Estimated by a model fitted to DFT

When the V(O)–N(O) complex in monoclinic hafnium(IV) oxide is calculated with ML-estimated HSE06, the complex binding energy for Fermi level at the host's own trapped hole's level (positive if bound) is -1.52 eV.